Sr2Ni(CeO3)3 (P-1), at 300 K by ML-r²SCAN+U → ω at 50% κph accumulation 50.0 cm-1
Sr(OCN)I (Pnma) by ML-DFT-HSE06 → below-bandgap Fresnel reflectance 0.077
CuPd(110) on ReB2(11−20) (rhenium diboride structure) by ML-r²SCAN+rVV10 (remark: this method failed a lab check) → adhesion energy Wad (capped at twice the metal's surface energy) 3.99 J m⁻²
zirconium ruthenium germanide Zr3RuGe2 (Pnma, #62) by ML-DFT-r2SCAN → min. plasma freq. 1.78 eV